Surrogate-model predictions

[surrogate r2SCAN+rVV10] P63/mmc GaS(0001) on I4/mmm Ba3In2O6(001): work of separation = 0.3 J/m²
[surrogate r2SCAN+rVV10] Fm-3m YP(100) on Pm-3m Ti3InN(100): work of separation = 2.8 J/m²
[surrogate r2SCAN+rVV10] Fd-3m MgAl2O4(110) with a C2/m CuAl(001) overlayer (remark: this method failed a lab check: work of separation): work of separation = 1.6 J/m²
[surrogate r2SCAN+rVV10] Pnma ZrPtGe(001) with an I-4 Ni3P(110) overlayer: work of separation = 2.9 J/m²
[surrogate r2SCAN+rVV10] R-3m CsICl2(11-20) with a R-3 Ba2BiSbO6(0001) overlayer: work of separation = 0.3 J/m²
[surrogate r2SCAN+rVV10] Pca2_1 ZrO2(110) with a Pnma HfSi(001) overlayer (remark: this method failed a lab check: work of separation): work of separation = 1.8 J/m²
[surrogate r2SCAN+rVV10] Pnma LaAsTe(101) with a P6_3mc GaN(10-10) overlayer: work of separation = 0.7 J/m²
[surrogate r2SCAN+rVV10] I4/mcm Nb5Si3(110) on Pm-3m Ti3AlN(110): work of separation = 4 J/m²
[surrogate r2SCAN+rVV10] F-43m BN(110) with a Pnma Ni2Ge(100) overlayer (remark: this method failed a lab check: work of separation): work of separation = 1.3 J/m²
[surrogate r2SCAN+rVV10] Fm-3m Au(110) with a P4_2/mnm MoO2(100) overlayer: work of separation = 0.7 J/m²
[surrogate r2SCAN+rVV10] P4132 Mo3Al2C(100) on I41/amd Mo2N(001): work of separation = 4.3 J/m²
[surrogate r2SCAN+rVV10] F-43m GaAs(110) with a Fm-3m NaCl(110) overlayer: work of separation = 0.6 J/m²